# Neural-network predictions for known or invented materials (not simulated directly)

ML-DFT (r2SCAN) run on amorphous Ge28Sb6Sc29Se37 (remark: a learned potential made the glass) finished: ε(0) = 22.4
ML-DFT (r2SCAN) run on amorphous Hf67Nb33 oxide (remark: a learned potential made the glass) finished: ε(0) = 20.3
ML-DFT (r2SCAN) run on amorphous Zr0.59Hf0.41OxNy (N/(N+O) = 0.11) (remark: a learned potential made the glass) finished: ε(0) = 23.5
ML-DFT (r2SCAN) run on amorphous Ti79Si12Ba9 oxide (remark: a learned potential made the glass) finished: ε(0) = 22.9
ML-DFT (r2SCAN) run on amorphous Zr67Ba33 oxynitride with 43% N (remark: a learned potential made the glass) finished: ε(0) = 21.3
ML-DFT (r2SCAN) run on amorphous Al0.62Si0.38OxNy (N/(N+O) = 0.16) (remark: a learned potential made the glass) finished: ε(0) = 7.40
ML-DFT (r2SCAN) run on amorphous Y49Sr41Ni10 oxide (remark: a learned potential made the glass) finished: ε(0) = 15.7
ML-DFT (r2SCAN) run on amorphous Nb2O5-ZrO2 (46 mol% Nb2O5, balance ZrO2) (remark: a learned potential made the glass) finished: ε(0) = 23.2